| Crystal | Space group | Case | Theory | Remark | Result |
|---|---|---|---|---|---|
| AsSbTe glass (atomic ratio As:Sb:Te = 21:21:58) | - | - | ML-HSE06 | a learned potential made the glass | predicted Eg excluding tail states 1.23 eV |
| Mo3Ta in contact with ZrO2 | - | - | ML-r2SCAN | a learned potential made the glass | work of adhesion Wad for rigid separation 3.10 J/m2 |
| Sc2SrAl2Si2 | #71 | - | ML-r2SCAN | - | G-modulus 50 GPa |
| TiCuSi3 | I4mm | - | ML-LDA | - | heat of formation -0.34 eV atom⁻¹ |
| Pm-3m Cu3Au(100) on Pmc21 ScAlN2(110) [wurtzite (10-10)], fit 4 | - | - | ML-r2SCAN+rVV10 with HSE06 band edges | this method failed a lab check | n-SBH 2.09 eV |
| crystalline Ir3W on amorphous HfO2 | - | - | ML-r2SCAN | a learned potential made the glass; this method failed a lab check | Φm,eff 4.72 eV |
| LaCuP2 | #129 | (001) surface | ML-r2SCAN | - | surface energy 1.10 J/m2 |
| InAs/In0.0625Al0.875Ga0.0625N on GaN(10−10) | - | - | ML-HSE06+SOC | this method failed a lab check | VBM of the first layer relative to the second layer 1.75 eV |